Surrogate-model predictions

formula; theory; remark; work of separation [J/m²]
Cmcm Pd3Te2(010) on P63/mmc BN(0001); ML-estimated r2SCAN+rVV10; this method failed a lab check: work of separation; 0.43
Ti2AlN(0001)/Ag2BaSnS4(100); ML-estimated r2SCAN+rVV10; this method failed a lab check: work of separation; 2.93
Pb(100)/Sb(01-15); ML-estimated r2SCAN+rVV10; -; 0.6
La2GeI2(0001)/Bi2O2Se(101); ML-estimated r2SCAN+rVV10; -; 0.26
TaSb2(10-1)/WTe2(001); ML-estimated r2SCAN+rVV10; -; 0.32
YGe(001)/Pd2Si(11-21); ML-estimated r2SCAN+rVV10; -; 2.36
Hf(0001)/Pt2Si3(0001); ML-estimated r2SCAN+rVV10; -; 3.89
AgCl(100)/ScVO4(101); ML-estimated r2SCAN+rVV10; -; 0.64
Mg(0001) on a Mo-terminated SrMoO3(001) (cubic perovskite structure) substrate; ML-estimated r2SCAN+rVV10; this method has passed no lab check, and failed one on pairs that react; 1.52
CuZn(110) on a Sc2Si2O7(110) (thortveitite structure) substrate; ML-estimated r2SCAN+rVV10; this method failed a lab check: a work of adhesion's change between two substrates; 0.73
CuAu3(111)/Ni2Si(001); ML-estimated r2SCAN+rVV10; -; 2.84
Ni2B(211)/Pt(110); ML-estimated r2SCAN+rVV10; -; 4.18
IrGe(001)/wurtzite CuI(10-10); ML-estimated r2SCAN+rVV10; this method failed a lab check: work of separation; 0.97
I4/mcm Ni2B(101) on I4/m CsAgO(100); ML-estimated r2SCAN+rVV10; this method failed a lab check: work of separation; 0.94
As2Te3(201)/SnO2(100); ML-estimated r2SCAN+rVV10; -; 0.32
BaCu2O2(100)/Rb2Se(111); ML-estimated r2SCAN+rVV10; -; 0.64
TaB2(10-12)/TiIr3(100); ML-estimated r2SCAN+rVV10; -; 5.27
Zr3AlN(021)/LaPd3(110); ML-estimated r2SCAN+rVV10; -; 3.82
Cu(111)/AlSb(111)A; ML-estimated r2SCAN+rVV10; this method failed a lab check: work of separation; 1.8
Ta6S(100)/Y2C(10-14); ML-estimated r2SCAN+rVV10; -; 2.39
R-3c LaAlO3(11-20) on Fm-3m KCl(110); ML-estimated r2SCAN+rVV10; -; 0.54
bcc W(111)/NiS(11-20); ML-estimated r2SCAN+rVV10; -; 3.84
Os(10-11)/Sn(100); ML-estimated r2SCAN+rVV10; -; 3.58
Mo3B2(100)/SrF2(110); ML-estimated r2SCAN+rVV10; this method failed a lab check: work of separation; 1.43
Zn(0001) on Li2SiO3(100) (lithium metasilicate structure); ML-estimated r2SCAN+rVV10; this method failed a lab check: a work of adhesion's change between two substrates; 0.48
CuSe2(101)/CaPtO3(011); ML-estimated r2SCAN+rVV10; this method failed a lab check: work of separation; 1.25
Sr(0001)/hexagonal BN(0001); ML-estimated r2SCAN+rVV10; this method failed a lab check: work of separation; 0.36
R-3m MoB2(01-12) on P63mc CdSe(11-20); ML-estimated r2SCAN+rVV10; this method failed a lab check: work of separation; 1.4
PrMg(100)/CuInSe2(101); ML-estimated r2SCAN+rVV10; this method failed a lab check: work of separation; 2.33
Pd3Sn(111)/cubic C(111); ML-estimated r2SCAN+rVV10; this method failed a lab check: work of separation; 3.77
BeTe(111)A/CuBr(111)A; ML-estimated r2SCAN+rVV10; -; 1.15
Fe3O4(110)/BAs(110); ML-estimated r2SCAN+rVV10; this method failed a lab check: work of separation; 1.4